Machine-learning estimates for materials that may not exist (not simulated directly):

ML-DFT (r2SCAN) run on amorphous silicon aluminum oxynitride (Al/(Si+Al) = 0.49, N/(N+O) = 0.11) (remark: a learned potential made the glass) finished: ΔE_f = -2.76 eV atom⁻¹